At the ML-r2SCAN+rVV10 level, amorphous In82Ga12Zr6 oxide (remark: a learned potential made the glass) shows a mass density ρm of 6.62 g/cm³. According to ML-r2SCAN, Ca0.71Zr0.16Mg0.09Pd0.04 metallic glass (remark: a learned potential made the glass) has a mass density ρm of 2.23 g/cm³. At the ML-r2SCAN+rVV10 level, amorphous yttrium aluminum oxynitride (Y0.75Al0.25O1.054N0.297) (remark: a learned potential made the glass) shows a mass density ρm of 4.70 g/cm³. According to ML-r2SCAN+rVV10, a-P0.48Ta0.44Zr0.08O2.46 (remark: a learned potential made the glass) has a mass density ρm of 4.91 g/cm³. According to ML-r2SCAN+rVV10, amorphous In56Si34Zn10 oxide (remark: a learned potential made the glass) has a mass density ρm of 5.21 g/cm³. According to ML-r2SCAN+rVV10, amorphous silicon aluminum yttrium oxynitride (Si0.81Al0.11Y0.08O1.316N0.393) (remark: a learned potential made the glass) has a mass density ρm of 2.79 g/cm³. At the ML-r2SCAN+rVV10 level, amorphous (ZrO2)0.655(P2O5)0.133(La2O3)0.079(CaO)0.133 (remark: a learned potential made the glass) shows a mass density ρm of 4.69 g/cm³. At the ML-r2SCAN level, amorphous Co66Si10B10P14 (remark: a learned potential made the glass) shows a mass density ρm of 7.55 g/cm³. At the ML-r2SCAN level, Ti0.62Cu0.26B0.12 metallic glass (remark: a learned potential made the glass) shows a mass density ρm of 5.49 g/cm³. At the ML-r2SCAN+rVV10 level, amorphous Sb29Ta20Se51 (remark: a learned potential made the glass) shows a mass density ρm of 6.55 g/cm³. At the ML-r2SCAN+rVV10 level, amorphous Al87Ti10Ba3 oxide (remark: a learned potential made the glass) shows a mass density ρm of 3.36 g/cm³. At the ML-r2SCAN+rVV10 level, a-Ta0.85Ti0.15Ox (remark: a learned potential made the glass) shows a mass density ρm of 7.09 g/cm³. At the ML-r2SCAN+rVV10 level, a-Hf0.64Ge0.29Si0.07Ox (remark: a learned potential made the glass) shows a mass density ρm of 7.35 g/cm³. According to ML-r2SCAN+rVV10, amorphous Hf91Sn9 oxide (remark: a learned potential made the glass) has a mass density ρm of 9.24 g/cm³. According to ML-r2SCAN+rVV10, a-Y0.6Hf0.23Si0.11Zr0.06O1.7 (remark: a learned potential made the glass) has a mass density ρm of 5.97 g/cm³. According to ML-r2SCAN+rVV10, a-Bi0.44Ga0.27Sn0.16W0.13O1.78 (remark: a learned potential made the glass) has a mass density ρm of 7.17 g/cm³. At the ML-r2SCAN level, Zr0.62Si0.25Al0.13 metallic glass (remark: a learned potential made the glass) shows a mass density ρm of 5.58 g/cm³. At the ML-r2SCAN+rVV10 level, a-Zn0.66Hf0.18Si0.16O1.34 (remark: a learned potential made the glass) shows a mass density ρm of 5.89 g/cm³. At the ML-r2SCAN+rVV10 level, a-Nb0.39Ti0.38Sc0.23O2.08 (remark: a learned potential made the glass) shows a mass density ρm of 4.26 g/cm³. According to ML-r2SCAN+rVV10, a-Y0.7Te0.3O1.65 (remark: a learned potential made the glass) has a mass density ρm of 5.33 g/cm³. At the ML-r2SCAN+rVV10 level, amorphous La41Mg30Al29 oxide (remark: a learned potential made the glass) shows a mass density ρm of 4.75 g/cm³. At the ML-r2SCAN+rVV10 level, amorphous Ca81Ga14Bi5 oxide (remark: a learned potential made the glass) shows a mass density ρm of 3.67 g/cm³. At the ML-r2SCAN+rVV10 level, amorphous Au55P33Zr12 oxide (remark: a learned potential made the glass) shows a mass density ρm of 6.13 g/cm³. At the ML-r2SCAN+rVV10 level, a-Ta0.75Hf0.13Si0.12O2.38 (remark: a learned potential made the glass) shows a mass density ρm of 7.08 g/cm³. According to ML-r2SCAN+rVV10, a-In0.42Zn0.34Si0.24O1.45 (remark: a learned potential made the glass) has a mass density ρm of 5.37 g/cm³. According to ML-r2SCAN+rVV10, a-Nb0.7Ga0.24Si0.06O2.23 (remark: a learned potential made the glass) has a mass density ρm of 4.19 g/cm³. According to ML-r2SCAN+rVV10, a-Si0.85Al0.14B0.01Ox (remark: a learned potential made the glass) has a mass density ρm of 2.26 g/cm³. According to ML-r2SCAN+rVV10, amorphous (Al2O3)0.281(Ta2O5)0.281(TiO2)0.438 (remark: a learned potential made the glass) has a mass density ρm of 5.45 g/cm³. According to ML-r2SCAN+rVV10, a-Se0.36Te0.35Ge0.29 (remark: a learned potential made the glass) has a mass density ρm of 4.80 g/cm³. At the ML-r2SCAN+rVV10 level, a-Te0.58S0.38Ge0.04 (remark: a learned potential made the glass) shows a mass density ρm of 4.64 g/cm³. At the ML-r2SCAN+rVV10 level, amorphous Si47Al39Hf14 oxynitride with 50% N (remark: a learned potential made the glass) shows a mass density ρm of 4.12 g/cm³. According to ML-r2SCAN, Ni0.68Ta0.27P0.05 metallic glass (remark: a learned potential made the glass) has a mass density ρm of 12.00 g/cm³.